Machine-learning estimates, not calculations

At the ML-estimated r²SCAN+rVV10 level, I41/amd WB(112) on Im-3m W(100) shows a work of separation of 6.11 J/m2. According to ML-estimated r²SCAN+rVV10, W2C(010)/CoGe(100) has a work of separation of 4.16 J/m2. According to ML-estimated r²SCAN+rVV10, ε-GaSe(0001)/BAs(111)B has a work of separation of 0.29 J/m2. According to ML-estimated r²SCAN+rVV10, Ta2C(0001)/CaIn2P2(0001) (remark: this method failed a lab check: work of separation) has a work of separation of 2.69 J/m2. According to ML-estimated r²SCAN+rVV10, BaSnO3(100)/CaS(100) has a work of separation of 1.89 J/m2. According to ML-estimated r²SCAN+rVV10, Ag(100)/Hf3AlN(021) has a work of separation of 2.96 J/m2. According to ML-estimated r²SCAN+rVV10, P213 CoSi(110) on Imma BaAg2(112) has a work of separation of 2.01 J/m2. According to ML-estimated r²SCAN+rVV10, Sr2NBr(10-14)/PbClF(001) has a work of separation of 0.62 J/m2. According to ML-estimated r²SCAN+rVV10, c-BN(110)/RbHoO2(10-14) has a work of separation of 0.98 J/m2. At the ML-estimated r²SCAN+rVV10 level, Pnma CoB(110) on R-3c GaF3(10-14) (remark: this method failed a lab check: work of separation) shows a work of separation of 0.99 J/m2. According to ML-estimated r²SCAN+rVV10, VB(010)/CoCr2O4(100) (remark: this method failed a lab check: work of separation) has a work of separation of 4.02 J/m2. At the ML-estimated r²SCAN+rVV10 level, Sn(100)/LaInO3(100) (remark: this method failed a lab check: work of separation) shows a work of separation of 0.98 J/m2. According to ML-estimated r²SCAN+rVV10, the HfSiO4(100)/Os(0001) interface (remark: this method failed a lab check: a work of adhesion's change between two substrates) has a work of separation of 1.09 J/m2. At the ML-estimated r²SCAN+rVV10 level, PtSn2(111)/NbIr3(111) shows a work of separation of 2.81 J/m2. According to ML-estimated r²SCAN+rVV10, Ti2C(100)/CuAl2(211) has a work of separation of 2.95 J/m2. According to ML-estimated r²SCAN+rVV10, I4/mcm RbN3(001) on Fm-3m PbS(110) has a work of separation of 0.4 J/m2.